These calculated values have been blurred a little, so none is exact

silicon, substitutional In on the Si sublattice diffusing with a Si vacancy carrying total charge -1 by approximate r2SCAN (remark: In r2SCAN, at the lowest form, the triplet lies only +0.02 eV from the closed shell before it relaxes, and it has a path only in the smaller cell) -> migration enthalpy (in all three dimensions) 1.86 eV
ZrO2 [P21/c], +3 state of Al_int, monoclinic by approximate HSE06 -> energy barrier for diffusion (excluding formation) (within the (1 0 0) plane) 2.39 eV
BN, K_int, q = +1, zinc-blende by approximate r2SCAN -> migration barrier (in all three dimensions) 1.36 eV
Au, N interstitial, fcc by approximate r2SCAN -> rate-limiting migration barrier (in all three dimensions) 0.46 eV
SrTiO3, Co(i)(+3), tetragonal, unpaired electrons: 2 by approximate r2SCAN (remark: If the spin changes on the way, to 4 unpaired electrons, the barrier in HSE06 could be as low as 1.76 eV) -> long-range migration barrier (in all three dimensions) 2.19 eV
rock-salt TiC, N_i by approximate r2SCAN -> migration barrier (in all three dimensions) 2.74 eV
GaN [P63mc], substitutional Hf on the Ga sublattice diffusing with a Ga vacancy in the -2 charge state, wurtzite by approximate r2SCAN -> energy barrier for diffusion (excluding formation) (within the (0 0 1) plane) 2.95 eV
bulk 2H-WSe2, Be interstitial with charge +2 by approximate r2SCAN -> migration energy (within the (0 0 1) plane) 0.62 eV
InP, Mn_int with charge +2, zinc-blende, unpaired electrons: 5 by approximate r2SCAN -> migration enthalpy (in all three dimensions) 0.86 eV
Al [Fm-3m], substitutional Au on the Al sublattice diffusing with a Al vacancy, fcc by approximate r2SCAN -> diffusion barrier (in all three dimensions) 0.54 eV
Sc2O3 [Ia-3], interstitial Zr diffusion, bixbyite, charge +4 by approximate r2SCAN -> migration barrier (in all three dimensions) 2.71 eV
diamond, mobile interstitial H in the +1 charge state by approximate r2SCAN -> diffusion barrier (in all three dimensions) 0.04 eV
SiO2 [P3221], interstitial Al carrying total charge +1, α-quartz by approximate r2SCAN -> kinetic barrier to long-range diffusion (along [0 0 1]) 1.14 eV
Pt [Fm-3m], Cr hopping via vacancies, fcc, on Pt's site, paired with a vacancy of Pt by approximate r2SCAN (remark: In r2SCAN the guest polarises the host, so that the supercell has 14 Bohr magnetons at the lowest form, and 8 at the saddle) -> hopping barrier for long-range diffusion (in all three dimensions) 1 eV
ZnO, Ta_int carrying total charge +5, wurtzite by approximate r2SCAN (remark: In r2SCAN a form with the displaced host atom further from the guest, or the host further rearranged, lies up to 0.8 eV below the lowest compact form) -> kinetic barrier to long-range diffusion (within the (0 0 1) plane) 1.42 eV
fluorite CaF2, H(i) carrying total charge -1 by approximate r2SCAN -> migration barrier (in all three dimensions) 0.38 eV
β-Ga2O3, +1 state of Cu on interstitial sites by approximate HSE06 -> long-range migration barrier (along [0 1 0]) 0.85 eV
ZrN, vacancy-mediated Pt_Zr (V_Zr partner), rock-salt by approximate r2SCAN -> migration barrier (in all three dimensions) 3.08 eV
ZnTe [F-43m], P_Te–V_Te complex with charge -1, zinc-blende by approximate r2SCAN -> rate-limiting migration barrier (in all three dimensions) 2.45 eV
GaSb [F-43m], boron migration by the vacancy mechanism, zinc-blende, on Ga's site, paired with a vacancy of Ga, charge -3 by approximate r2SCAN -> migration energy (in all three dimensions) 2.58 eV
HfO2 [P21/c], -3 state of Nb_Hf + V_Hf complex, monoclinic by approximate HSE06 -> rate-limiting migration barrier (along [0 0 1]) 3.49 eV
In0.5Ga0.5As, with In and Ga in alternate (001) planes (the real alloy is mostly random), +1 state of diffusing B interstitials by approximate HSE06 -> migration barrier (within the (0 0 1) plane) 0.73 eV
AlN [P63mc], Ga migration by the interstitial mechanism, wurtzite, charge +3 by approximate r2SCAN -> activation energy for migration (within the (0 0 1) plane) 1.71 eV
SnO, K_int in charge state +1, tetragonal by approximate HSE06 -> migration barrier (within the (0 0 1) plane) 0.2 eV